Si9FeSb2 (P4/mmm) / ML-DFT (r2SCAN) / imaginary part of the dielectric constant due to interband transitions at 1.25 eV 20.7
Pt5GaP (P4/mmm) / ML-DFT (r2SCAN) / imaginary part of the dielectric constant due to interband transitions at 1.25 eV 38.7
ScHgSn2 (I41/amd) / ML-DFT (r2SCAN) / imaginary part of the dielectric constant due to interband transitions at 1.25 eV 44.3
Sr9Mg6Al12Cu14Ag8 (P-3m1) / ML-DFT (r2SCAN) / imaginary part of the dielectric constant due to interband transitions at 1.25 eV 26.0
Fe3Mg3CuZnAl (P-6) / ML-DFT (r2SCAN) / imaginary part of the dielectric constant due to interband transitions at 1.25 eV 32.0
V6SiN7 (R-3m) / ML-DFT (r2SCAN) / imaginary part of the dielectric constant due to interband transitions at 1.25 eV 33.2
MoMn4Cu2 (Cmmm) / ML-DFT (r2SCAN) / imaginary part of the dielectric constant due to interband transitions at 1.25 eV 34.4
YPt3 (R-3m) / ML-DFT (r2SCAN) / imaginary part of the dielectric constant due to interband transitions at 1.25 eV 36.9
La3Al4 (Immm) / ML-DFT (r2SCAN) / imaginary part of the dielectric constant due to interband transitions at 1.25 eV 25.1
La3ScTa3N7 (Cmcm) / ML-DFT (r2SCAN) / imaginary part of the dielectric constant due to interband transitions at 1.25 eV 18.3
Hf5ZnB2 (I4/mcm) / ML-DFT (r2SCAN) / imaginary part of the dielectric constant due to interband transitions at 1.25 eV 30.5
HfCuSi2 (P4/mmm) / ML-DFT (r2SCAN) / imaginary part of the dielectric constant due to interband transitions at 1.25 eV 26.9
Li3Mg2GaSbPt4Rh31 (P-1) / ML-DFT (r2SCAN) / imaginary part of the dielectric constant due to interband transitions at 1.25 eV 61
Y2TaIr3Si4 (P-4m2) / ML-DFT (r2SCAN) / imaginary part of the dielectric constant due to interband transitions at 1.25 eV 24.6
MoNi2Th4 (Immm) / ML-DFT (r2SCAN) / imaginary part of the dielectric constant due to interband transitions at 1.25 eV 45.4
La2Co2Ga (Cmce) / ML-DFT (r2SCAN) / imaginary part of the dielectric constant due to interband transitions at 1.25 eV 34.3
Hf2Zr12Ti4Te5Se17 (C2/m) / ML-DFT (r2SCAN) / imaginary part of the dielectric constant due to interband transitions at 1.25 eV 18.9
V4Mo2Al3 (C2/m) / ML-DFT (r2SCAN) / imaginary part of the dielectric constant due to interband transitions at 1.25 eV 36.3
Pt4LaZn5 (P4/mmm) / ML-DFT (r2SCAN) / imaginary part of the dielectric constant due to interband transitions at 1.25 eV 30.6
PuSbO4 (I41md) / ML-r2SCAN+U / imaginary part of the dielectric constant due to interband transitions at 1.25 eV 3.36
HfPd2Cr8Al (R3m) / ML-DFT (r2SCAN) / imaginary part of the dielectric constant due to interband transitions at 1.25 eV 38.8
MgRh2Ge2 (I4/mmm) / ML-DFT (r2SCAN) / imaginary part of the dielectric constant due to interband transitions at 1.25 eV 19.5
Y3Al4 (Immm) / ML-DFT (r2SCAN) / imaginary part of the dielectric constant due to interband transitions at 1.25 eV 21.3
MgSc2GeBiAsP4 (P3m1) / ML-r2SCAN+rVV10 / imaginary part of the dielectric constant due to interband transitions at 1.25 eV 8.3
Sn2Ni12P7 (P-6) / ML-DFT (r2SCAN) / imaginary part of the dielectric constant due to interband transitions at 1.25 eV 33.1
Y2Pt3Si (P-1) / ML-DFT (r2SCAN) / imaginary part of the dielectric constant due to interband transitions at 1.25 eV 29.2
Y3ZnBRh (Cmcm) / ML-DFT (r2SCAN) / imaginary part of the dielectric constant due to interband transitions at 1.25 eV 24.0
Hf2Ru3Cu3 (R32) / ML-DFT (r2SCAN) / imaginary part of the dielectric constant due to interband transitions at 1.25 eV 41.5
Nb5H2Au (I4/mcm) / ML-DFT (r2SCAN) / imaginary part of the dielectric constant due to interband transitions at 1.25 eV 39.0
Y2RuCu2 (I4/mmm) / ML-DFT (r2SCAN) / imaginary part of the dielectric constant due to interband transitions at 1.25 eV 25.4
Zr2Cu5Ni3Sb3Ir4Pd3 (F-43m) / ML-DFT (r2SCAN) / imaginary part of the dielectric constant due to interband transitions at 1.25 eV 30.3
CeHf2In4AsPt (Cmmm) / ML-DFT (r2SCAN) / imaginary part of the dielectric constant due to interband transitions at 1.25 eV 27.4